ML estimates for known or invented materials (not calculations)

At the ML-r2SCAN+U level, Pd$_3$Zn$_5$Mo$_8$O$_{24}$ (space group P222) shows a gap to the next-higher conduction band in the same spin channel of 0.02 eV. According to ML-r2SCAN+rVV10, a film of Pb (100) [Fm$\bar{3}$m] on PtSn (10$\bar{1}$0) [P6$_3$/mmc], coincidence cell 2 has a closest atomic contact across the interface of 2.87 angstrom. According to ML-r2SCAN+rVV10, C4H6F2N2OV (space group P-1) has a longitudinal elastic wave velocity (v$_l$) of 4.42 km/s. At the ML-r2SCAN level, LaMg$_8$Ni$_4$ (space group C2/c) shows a lightness (L*) of 82.1. At the ML-r2SCAN with spin–orbit coupling level, Na$_2$LiLuSb$_2$ (space group Ibam) shows a SOC-induced valence-band spin splitting of 0.00 meV. According to ML-r2SCAN, CaTi$_2$AgC (space group P4/mmm) has an imaginary part of the interband dielectric function at 3 eV of 10.5. At the ML-r2SCAN level, Ag$_2$PdMo$_3$O$_{12}$ (space group C2/c) shows an electron effective mass along c of 4.8 m_e. At the ML-r2SCAN level, Ti14MnSb (space group P-6m2) shows an estimated fundamental gap including spin–orbit effects of 0.00 eV. At the ML-r2SCAN+rVV10 level, Y3Mg3Bi16Se17S3 (space group Pm) shows a reflectance dip wavelength of 621 nm. At the ML-r2SCAN level, Gd$_2$Al$_4$O$_9$ (space group I4/mcm) shows an electron polaron mass of 8.9 m_e. At the ML-r2SCAN+rVV10 level, Li$_2$CdSnTe$_2$Se$_2$ (space group C2) shows a magnetic moment per atom of 0.000 Bohr magnetons per atom. At the ML-r2SCAN+U shifted to the HSE06 gap level, Li$_6$FeCu$_2$Sn$_2$GeO$_{15}$ (space group P4/nmm) shows an ideal PCE at 0.5 μm absorber thickness (direct transitions only) of 23.1 %.